Approximate values from a learned model for possibly hypothetical materials (not calculations):

We ran ML-r2SCAN+U on MgFeB2O5 in P-1 and found that its bandgap pressure coefficient α_P is -9 meV/GPa.
We ran ML-r2SCAN+rVV10 on C₁₄H₃₂Hf₂O₈P₂ in P1̄ and found that its bandgap pressure coefficient α_P is -47 meV/GPa.
When C₁₃H₂₀ClN₃O₂ in P1̄ is calculated with ML-r2SCAN+rVV10, the bandgap pressure coefficient α_P is -64 meV/GPa.
When As15 Ga15 Mn1 Te1 in R3m is calculated with ML-DFT (r2SCAN), the bandgap pressure coefficient α_P is 89 meV/GPa.
We ran ML-DFT (r2SCAN) on Ba3 C8 Ca1 O16 in P1 and found that its bandgap pressure coefficient α_P is -11 meV/GPa.
We ran ML-r2SCAN+U on Ca1 F6 Mn1 Zn1 in C2 and found that its bandgap pressure coefficient α_P is -6 meV/GPa.
When Cs2 Pd1 Te2 in Pmmn is calculated with ML-r2SCAN+rVV10, the bandgap pressure coefficient α_P is -9 meV/GPa.
When Cs8Mg3Sn4HgS16 in C2 is calculated with ML-r2SCAN+rVV10, the bandgap pressure coefficient α_P is 57 meV/GPa.
We ran ML-r2SCAN+U on As3 Au2 Co1 O10 in Cc and found that its bandgap pressure coefficient α_P is -7 meV/GPa.
When Ga1 S2 in P1̄ is calculated with ML-r2SCAN+rVV10, the bandgap pressure coefficient α_P is 38 meV/GPa.
We ran ML-DFT (r2SCAN) on InAsO3 in Pnma and found that its bandgap pressure coefficient α_P is 46 meV/GPa.
When H3 Li1 O5 Se1 in Pna2₁ is calculated with ML-DFT (r2SCAN), the bandgap pressure coefficient α_P is 27 meV/GPa.
We ran ML-r2SCAN+U on Pt3B7O13F in Cmcm and found that its bandgap pressure coefficient α_P is 11 meV/GPa.
When Be3 Cd4 O12 Se1 Si3 in P4̄3n is calculated with ML-DFT (r2SCAN), the bandgap pressure coefficient α_P is 43 meV/GPa.
When Mg1 Se3 Th1 in Cmcm is calculated with ML-r2SCAN+rVV10, the bandgap pressure coefficient α_P is -37 meV/GPa.
We ran ML-DFT (r2SCAN) on Ag1 Au2 Na1 O12 Te2 W2 in Cm and found that its bandgap pressure coefficient α_P is -75 meV/GPa.
When O4 P1 Tl3 in P6₃ is calculated with ML-DFT (r2SCAN), the bandgap pressure coefficient α_P is -77 meV/GPa.
When Sr2CoSbO6 in C2/m is calculated with ML-r2SCAN+U, the bandgap pressure coefficient α_P is 8 meV/GPa.
When Ge2 H6 Ru1 in Pmmn is calculated with ML-DFT (r2SCAN), the bandgap pressure coefficient α_P is -6 meV/GPa.
When N1 O8 Sr2 V1 Y4 in Pmc2₁ is calculated with ML-DFT (r2SCAN), the bandgap pressure coefficient α_P is -11 meV/GPa.
When As7 Mn1 S19 Si8 W3 in P2₁2₁2 is calculated with ML-r2SCAN+rVV10, the bandgap pressure coefficient α_P is -45 meV/GPa.
When AlTaO4 in Pnc2 is calculated with ML-DFT (r2SCAN), the bandgap pressure coefficient α_P is 6 meV/GPa.
When C4H10LaSe3O12 in P-1 is calculated with ML-r2SCAN+rVV10, the bandgap pressure coefficient α_P is -32 meV/GPa.
We ran ML-DFT (r2SCAN) on Hf1 O5 Y2 in Pnma and found that its bandgap pressure coefficient α_P is 5 meV/GPa.